Surrogate-model predictions

P4̄2₁m BaSe₃(100) on I4₁/amd TbVO₄(100) | ML-r2SCAN+rVV10 | interface separation energy 0.4 J m⁻²
P2₁/c Co₂Al₉(001) on Pm3̄m NbO(100) | ML-r2SCAN+rVV10 | interface separation energy 3.5 J m⁻²
Fm-3m Cu(100) on P3121 BaZnO2(10-10) | ML-r2SCAN+rVV10 (remark: this method failed a lab check: work of separation) | interface separation energy 1.4 J m⁻²
Im3̄m W(110) on F4̄3m InAs(100) | ML-r2SCAN+rVV10 (remark: this method failed a lab check: work of separation) | interface separation energy 2.8 J m⁻²
R3̄c Ni₃C(011̄2) on P3̄c1 Mg₄Nb₂O₉(0001) | ML-r2SCAN+rVV10 (remark: this method failed a lab check: work of separation) | interface separation energy 1.9 J m⁻²
Fm-3m NiSi2(110) on Pm-3m KMgH3(110) | ML-r2SCAN+rVV10 (remark: this method failed a lab check: work of separation) | interface separation energy 1.3 J m⁻²
P63mc MoN(10-11) on Fm-3m InTe(111) | ML-r2SCAN+rVV10 | interface separation energy 1.7 J m⁻²
Cmcm CaPtO₃(110) on P2/c Lu₂WO₆(001) | ML-r2SCAN+rVV10 | interface separation energy 2.7 J m⁻²